Machine-learning estimates, not calculations

Cl on the C sublattice adjacent to a single Ti atom replacing Si in 4H-SiC was studied in ML-estimated HSE06, where its binding energy of the pair in charge state 0 equals 1.44 eV.
C at a site normally held by In and the H_i defect on neighbouring sites in CuAu-I ordered InGaAs2 (P-4m2) (an ordered alloy) was studied in estimated HSE06, where its binding energy of the neutral pair equals 1.27 eV.
Within ML-HSE06, N substituting for Ge and P on the Si sublattice on neighbouring sites in zinc-blende SiGe (an ordered alloy) is found to have a binding energy (positive if they attract) (Fermi level at the valence band's top) of 0.05 eV.
The Ti_Hf-Fe_i complex in Hf0.5Zr0.5O2 in hafnia's polar orthorhombic form, with Hf and Zr in alternate (001) planes was studied in ML-predicted HSE06, where its binding energy (positive if they attract) (Ti_Hf(-1) + Fe_i(0) → Ti_Hf–Fe_i(-1)) equals 0.35 eV.
One W atom in place of a host In atom and Cl substituting for O side by side in bixbyite In2O3 was studied in surrogate HSE06, where its binding energy, neutral complex from neutral partners equals -0.73 eV.
A nearest-neighbor pair of substitutional titanium on the gallium sublattice and substitutional gallium on the arsenic sublattice in zinc-blende GaAs was studied in surrogate HSE06, where its binding energy associated with Ga_As(0) + Ti_Ga(+1) → Ga_As–Ti_Ga(+1) equals 0.5 eV.
An Ag atom occupying an Al site paired with a F interstitial in alpha-Al2O3 (R-3c) was studied in ML-predicted HSE06, where its neutral binding energy equals 0.99 eV.
The first-neighbour pair formed by the In-on-Zn substitution and N at a site normally held by S in zinc-blende ZnS was studied in surrogate HSE06, where its complex binding energy for total charge 0 equals 0.88 eV.
Within estimated HSE06, a nearest-neighbor pair of an oxygen atom at an interstitial site and a vacancy on the gallium site in β-Ga2O3 is found to have a binding energy (positive if they attract) (v_Ga(-1) + O_i(+1) → v_Ga–O_i(0)) of 2.28 eV.
Within estimated HSE06, a complex of Be substituting for In and an extra Cr atom between lattice sites at nearest-neighbour separation in zinc-blende InP is found to have a stabilization energy of the pair in Be_In(-1) + Cr_i(+2) → Be_In–Cr_i(+1) of 1.05 eV.
Within ML-estimated HSE06, Cl on O's site next to interstitial C in monoclinic ZrO2 (P21/c) is found to have a binding energy (positive if they attract) (Fermi level at mid-gap) of -0.32 eV.
Within ML-estimated HSE06, Mn occupying one Si site adjacent to interstitial Na in HfSiO4 (I41/amd) is found to have a defect-pair binding energy for Mn_Si(+1) + Na_i(+1) → Mn_Si–Na_i(+2) of -0.08 eV.
Within ML-HSE06, C substituting for N directly beside Cd on the B sublattice in h-BN (P63/mmc) is found to have a fixed-charge binding energy (q = +1) of 1.59 eV.
The La_Al substitutional defect in the first coordination shell of the Be-on-Al substitution in wurtzite AlN (P63mc) was studied in surrogate HSE06, where its energy lowering upon pairing, Be_Al(-1) + La_Al(0) → Be_Al–La_Al(-1) equals 0.33 eV.
Within ML-estimated HSE06, Si on the Al site beside Mn replacing a La atom in rhombohedral LaAlO3 (R-3c) is found to have a complex binding energy, Mn_La(-1) + Si_Al(+1) → Mn_La–Si_Al(0) of 0.21 eV.
Within ML-HSE06, a potassium atom at an interstitial site paired with an extra, interstitial lithium atom in HfO2 (Pca21) is found to have a binding energy associated with K_i(+1) + Li_i(-1) → K_i–Li_i(0) of 0.61 eV.